PdSbSe$_{4}$ (#12) was studied in ML-r2SCAN+rVV10, where its vib. free energy (298 K) equals -39 meV per atom.